{"formula": "Ca2PbTe3", "sg": "Immm", "xc": "ML-r2SCAN+rVV10", "energy of the next conduction band above the lowest one [eV]": 0.4}
{"formula": "Ra2La4Zr5O18", "sg": "R-3m", "xc": "ML-r²SCAN", "energy of the next conduction band above the lowest one [eV]": 0.1}
{"formula": "Cs2Ge5K2O10S2", "sg": "P1", "xc": "ML-r²SCAN", "energy of the next conduction band above the lowest one [eV]": 1.2}
{"formula": "Cl8Cs3K5", "sg": "R-3m", "xc": "ML-r2SCAN+rVV10", "energy of the next conduction band above the lowest one [eV]": 0.6}
{"formula": "F11MgNaZr2", "sg": "C2/m", "xc": "ML-r²SCAN", "energy of the next conduction band above the lowest one [eV]": 0.0}
{"formula": "Cl14I6MgTi3Tl6", "sg": "P2_1/c", "xc": "ML-r2SCAN+rVV10", "energy of the next conduction band above the lowest one [eV]": 0.0}
{"formula": "Br4Cl2HfK2", "sg": "C2/m", "xc": "ML-r2SCAN+rVV10", "energy of the next conduction band above the lowest one [eV]": 0.2}
{"formula": "GaKMo2S8", "sg": "C2/c", "xc": "ML-r²SCAN", "energy of the next conduction band above the lowest one [eV]": 0.0}
{"formula": "K2Sn(SH)6", "sg": "F-43m", "xc": "ML-r2SCAN+rVV10", "energy of the next conduction band above the lowest one [eV]": 2.4}
{"formula": "RbUNbO6", "sg": "Imma", "xc": "ML-r²SCAN", "energy of the next conduction band above the lowest one [eV]": 0.0}
{"formula": "K3LaRaS3Se2", "sg": "P-1", "xc": "ML-r2SCAN+rVV10", "energy of the next conduction band above the lowest one [eV]": 0.4}
{"formula": "At5Li3Rb2", "sg": "C2/m", "xc": "ML-r2SCAN+rVV10", "energy of the next conduction band above the lowest one [eV]": 1.1}
{"formula": "Al2O6Sr3", "sg": "I4/mmm", "xc": "ML-r²SCAN", "energy of the next conduction band above the lowest one [eV]": 1.3}
{"formula": "F2PoSr2", "sg": "I4/mmm", "xc": "ML-r²SCAN", "energy of the next conduction band above the lowest one [eV]": 0.6}
{"formula": "NaO6RbTa2", "sg": "Fm-3m", "xc": "ML-r2SCAN+rVV10", "energy of the next conduction band above the lowest one [eV]": 0.0}
{"formula": "As2Mg2S6", "sg": "C2/m", "xc": "ML-r2SCAN+rVV10", "energy of the next conduction band above the lowest one [eV]": 0.2}
{"formula": "C10H12CuN4O4", "sg": "P21/c", "xc": "ML-r2SCAN+rVV10", "energy of the next conduction band above the lowest one [eV]": 0.0}
{"formula": "LaCaB3O7", "sg": "Cmme", "xc": "ML-r²SCAN", "energy of the next conduction band above the lowest one [eV]": 0.0}
{"formula": "Cd3K2Mn2O8", "sg": "F23", "xc": "ML-r²SCAN", "energy of the next conduction band above the lowest one [eV]": 0.1}
{"formula": "BO6Ra2V", "sg": "P2_1/c", "xc": "ML-r²SCAN", "energy of the next conduction band above the lowest one [eV]": 0.0}
{"formula": "Be2N4SiSn", "sg": "I-4", "xc": "ML-r²SCAN", "energy of the next conduction band above the lowest one [eV]": 1.1}
{"formula": "Br6Rb3Sc", "sg": "C2", "xc": "ML-r2SCAN+rVV10", "energy of the next conduction band above the lowest one [eV]": 0.0}
{"formula": "F5HoNa2", "sg": "C222", "xc": "ML-r²SCAN", "energy of the next conduction band above the lowest one [eV]": 1.3}
{"formula": "Hg(NH3)2Br", "sg": "C2/c", "xc": "ML-r2SCAN+rVV10", "energy of the next conduction band above the lowest one [eV]": 1.0}